Estimates, from a fitted model

For each compound: ML-estimated work function [eV]; ML-estimated coefficient of linear thermal expansion [×10⁻⁶ K⁻¹]; ML-estimated formation enthalpy [eV atom⁻¹]; ML-estimated polycrystalline bulk modulus [GPa]
Ga6Pr is 4.0, 17, -0.38, 70
H8C2SeO2Br2N4 is 5.1, 31, -0.31, 12.8
B9H8Te is 5.0, 26, -0.15, 13.7
SrNi6 is 3.8, 13, -0.09, 123
TlBi0.23Sb0.77Te2 is 4.8, 20, -0.23, 35.2
Ga1.97Si0.03O3 is 3.8, 6.1, -2.28, 187
Nb3.6Si0.4 (Pm-3n) is 4.2, 7.7, -0.18, 182
Ta0.4Ti0.6B1.97 is 4.5, 6.0, -0.97, 269